# Learned estimates of DFT results for materials that may not exist (not calculations)

Task: estimate the ML-r2SCAN+rVV10 result for SrY3Bi4 [P2/c].
Answer: plasma energy ħω_p 2.7 eV

Task: estimate the ML-r2SCAN+rVV10 result for triclinic LaY3V4Se4O12 [P-1].
Answer: average electron effective mass 4 m_0

Q: What does ML-r2SCAN with HSE06 band edges give for Co2Si deposited on 4H-SiC(0001) (remark: this method failed a lab check)?
A: The barrier height Φ_Bn is 1.4 eV.

Task: estimate the ML-r2SCAN with hybrid band edges result for amorphous Hf0.6Zr0.4O1.45N0.36 on monolayer MoS2 (remark: a learned potential made the glass; this method failed a lab check).
Answer: electron injection barrier 1.8 eV

Task: estimate the ML-HSE06 result for the neutral O vacancy (VO) in monoclinic Sr2NiW2TeO12 [P2/c] (in the oxygen-rich limit).
Answer: E_form 2.2 eV

Q: What does ML-r2SCAN with HSE06 band edges give for substitutional Al on the Ge site (AlGe) in monoclinic Ca2Ge3O8 [C2/m] (Δμ at the growth limit of lowest defect ΔH_f) (remark: further charges may be stable)?
A: The defect formation enthalpy with the Fermi energy at midgap is 0.5 eV.

Q: What does ML-r2SCAN+rVV10 give for orthorhombic Na4SnTe4 [P2_12_12_1]?
A: The shear modulus is 7 GPa.

Task: estimate the ML-r2SCAN+rVV10 with HSE06 band edges result for substitutional F on the Te site (FTe) in tetragonal Cu2InAlTe4 [I-4] (Δμ at the growth limit of lowest defect ΔH_f) (remark: further charges may be stable).
Answer: defect formation enthalpy with the Fermi energy at midgap 2.4 eV